{"compound": "Ni5Be3", "space_group": "Cmmm", "method": "ML-DFT-r2SCAN", "ħω_p,min [eV]": 4.2}
{"compound": "Sc3Ni8Pd", "space_group": "R3m", "method": "ML-DFT-r2SCAN", "ħω_p,min [eV]": 2.5}
{"compound": "Y2Ni4InCl3", "space_group": "P-4m2", "method": "ML-DFT-r2SCAN", "ħω_p,min [eV]": 1.0}
{"compound": "CSb7", "space_group": "P321", "method": "ML-DFT-r2SCAN", "ħω_p,min [eV]": 1.0}